These calculated values have been blurred a little, so none is exact

{"formula": "wurtzite AlN", "case": "lithium atom occupying an aluminum site", "xc": "approximate HSE06", "-1/-2 transition level relative to the CBM (downward) [eV]": 3.51}